# Output of a DFT surrogate for materials that may not exist (not simulated directly)

According to ML-DFT-r2SCAN, Zn3InAg3AsC2 (P-3m1) has a reflectance (450 nm) of 48 %.
At the ML-DFT-r2SCAN level, CaY2AlC (P4/mmm) shows a reflectance (450 nm) of 43 %.
According to ML-DFT-r2SCAN, Ga$_{2}$Mn$_{8}$Mg (C2/m, No. 12) has a reflectance (450 nm) of 50 %.
At the ML-DFT-r2SCAN level, Au$_{3}$Pd$_{10}$Bi$_{3}$CuTa (P$\bar{3}$m1, No. 164) shows a reflectance (450 nm) of 58 %.
According to ML-DFT-r2SCAN, Sn$_{2}$Al$_{3}$Nb$_{15}$ (P2/m, No. 10) has a reflectance (450 nm) of 55 %.
At the ML-DFT-r2SCAN level, cubic ScIr4Bi (F-43m) shows a reflectance (450 nm) of 66 %.
According to ML-DFT-r2SCAN, MgHfIn6 (P4/mmm) has a reflectance (450 nm) of 72 %.
At the ML-DFT-r2SCAN level, ZnCuLaSi$_{2}$ (Ibam, No. 72) shows a reflectance (450 nm) of 53 %.